Calculated results with some random noise added

| Formula | Symmetry | Case | Theory | Remark | Result |
|---|---|---|---|---|---|
| 4H-SiC | - | complex of antisite carbon on the silicon sublattice and a silicon vacancy defect | approximate hybrid DFT (HSE06) | C_Si–v_Si can rearrange into a lower defect | (−/2−) double acceptor level above the valence band 2.45 eV |
| monoclinic HfO$_2$ | No. 14 | complex of an aluminum dopant on a hafnium site and a titanium dopant on a hafnium site | approximate hybrid DFT (HSE06) | the host may rearrange around Al_Hf–Ti_Hf(+1); the host may rearrange around Al_Hf(+1) | binding energy of the complex (positive if bound) for Fermi level at the host's own trapped hole's level -0.11 eV |